{"formula": "orthorhombic Pd4Cu6In3Al3", "sg": "Immm", "xc": "ML-r²SCAN", "interband contribution to ε_2 at 1.25 eV": 23.7}
{"formula": "Hf4AlSe5", "sg": "C2/m", "xc": "ML-r²SCAN", "interband contribution to ε_2 at 1.25 eV": 10.5}
{"formula": "tetragonal AuRhZr6", "sg": "I4/mmm", "xc": "ML-r²SCAN", "interband contribution to ε_2 at 1.25 eV": 42.0}
{"formula": "hexagonal Pd24OsMnLa6", "sg": "P-6c2", "xc": "ML-r²SCAN", "interband contribution to ε_2 at 1.25 eV": 25.4}
{"formula": "Ca4La8Bi6Pd3N", "sg": "P1", "xc": "ML-r2SCAN+rVV10", "interband contribution to ε_2 at 1.25 eV": 11.3}
{"formula": "rhombohedral Zn3RhNi2", "sg": "R-3m", "xc": "ML-r²SCAN", "interband contribution to ε_2 at 1.25 eV": 30.3}
{"formula": "ZrTaGa2AgAu", "sg": "P-6m2", "xc": "ML-r²SCAN", "interband contribution to ε_2 at 1.25 eV": 27.4}
{"formula": "orthorhombic AlCa2Ge3", "sg": "Pmm2", "xc": "ML-r²SCAN", "interband contribution to ε_2 at 1.25 eV": 16.7}
{"formula": "monoclinic MoTiC", "sg": "P21/c", "xc": "ML-r²SCAN", "interband contribution to ε_2 at 1.25 eV": 30.7}
{"formula": "monoclinic Al3Pd4Mg2", "sg": "C2/m", "xc": "ML-r²SCAN", "interband contribution to ε_2 at 1.25 eV": 16.4}
{"formula": "Ca4Nb9Pd2S9", "sg": "Pm", "xc": "ML-r²SCAN", "interband contribution to ε_2 at 1.25 eV": 15.0}
{"formula": "LiNiRuGa", "sg": "Pmmm", "xc": "ML-r²SCAN", "interband contribution to ε_2 at 1.25 eV": 28.8}
{"formula": "orthorhombic Ta2GeC", "sg": "Cmcm", "xc": "ML-r²SCAN", "interband contribution to ε_2 at 1.25 eV": 29.0}
{"formula": "tetragonal Au9Ir3TaZr2Ca9", "sg": "P4/mmm", "xc": "ML-r²SCAN", "interband contribution to ε_2 at 1.25 eV": 25.2}
{"formula": "Ba2MgMn4Sb3", "sg": "P-4m2", "xc": "ML-r²SCAN", "interband contribution to ε_2 at 1.25 eV": 11.8}
{"formula": "tetragonal AuVZr2N", "sg": "P4/mmm", "xc": "ML-r²SCAN", "interband contribution to ε_2 at 1.25 eV": 23.1}